At the ML-r2SCAN meta-GGA level, ZrO2Fe [Fm-3m] shows a bulk modulus of 198 GPa.